crystal, symmetry, case, functional, remark, result
scandium oxide, Ia-3, "F-for-O substitution (F_O), in the growth limit that most favours this defect", ML-r2SCAN with HSE06 band edges, further charges may be stable, formation energy (EF = Eg/2) -1.57 eV
tungsten disulfide, P6_3/mmc, "S on the W site (S_W), in the growth limit that most favours this defect", ML-r2SCAN+rVV10 with HSE06 band edges, further charges may be stable, formation energy (EF = Eg/2) 3.53 eV
C4H9CaCl2N3O11, P-1, "B-for-C substitution (B_C), in the growth limit that most favours this defect", ML-r2SCAN with HSE06 band edges, further charges may be stable, formation energy (EF = Eg/2) 2.01 eV
BaLuYTiO6, Pc, P on O's site, "an ML model of the study of a defect (r2SCAN, against HSE06's band edges)", further charges may be stable, "E_form (mid-gap Fermi level, growth conditions favoring the defect) 2.21 eV"